# Neural-network predictions

## Mo2RhTi3 [P4/mmm, #123]
ML-DFT-r2SCAN results
stiffness coefficient c66: 37 GPa

## As2CuNi3Pd10Sc [P4/mmm, #123]
ML-DFT-r2SCAN results
stiffness coefficient c66: 62 GPa